Approximate values: calculated results with some random noise added.

The approximate r²SCAN prediction for the segregation energy (from the interior of In0.5Ga0.5P) of substitutional Se on the P site at the In0.5Al0.5P/In0.5Ga0.5P(001) interface (0.78×10¹⁴ atoms/cm²) is 0.1 eV.
Note that the approximate r²SCAN solute-vacancy binding energy (positive if they attract) for V_Mo-mediated Ag_Mo diffusion in molybdenum (Im-3m, No. 229, bcc) is about 0.50 eV.
This section concerns B for Si in the film (site 1, with 4 Ti and 3 Si as neighbours) at a contact of amorphous Ti0.50(Si,Ge)0.50 on Si0.5Ge0.5, sample 4, whose shift of the electron barrier in approximate HSE06 + SOC is about -0.18 eV.
Checked the approximate r²SCAN (Ansatz, relaxing) segregation energy per defect for the C-decorated Ru (11-22) grain boundary (interstitial site 1 + loose substitutional site) and got 0.0 eV.
The approximate HSE06 + SOC functional places the hole barrier from the first layer into the second for In0.1875Al0.6875Ga0.125N/In0.0625Al0.1875Ga0.75N on GaN(10−10) (remark: this method failed a lab check: barrier for holes) at about 0.0 eV.
The value we adopt for the approximate r²SCAN transition level above valence band (0/-1) of the complex formed by Ga replacing Al and C replacing O in sapphire (aluminum(III) oxide) is about 2.67 eV.
The approximate HSE data give the migration barrier (in all three dimensions) for Ru interstitial migration in zinc telluride (F-43m, No. 216, zinc-blende, net charge 0, unpaired electrons: 2) (remark: The search reached its limit of time before it had tried every likely hop, so a lower path is likelier than usual) as about 1.1 eV.
In the case of the complex formed by N replacing O and F replacing O in rhombohedral lanthanum aluminium oxide (R-3c, No. 167), the transition level above valence band (+1/0) from approximate r²SCAN is about 1.42 eV.
Property: transition level above valence band (+1/0); system: the complex formed by a Si-on-C antisite defect and F replacing C in 4H-carborundum; approximate r²SCAN value: 2.41 eV.
Applied to Ta on Hf's site next to interstitial O in HfZrO4 (Pc, an ordered alloy) (remark: the host may rearrange around Ta_Hf–O_i(-7); Ta_Hf–O_i(-7) may not be converged; some electrons of Ta_Hf–O_i(-7) may be the host's own), approximate HSE gives the metastable transition level above valence band (-6/-7) as 5.5 eV.
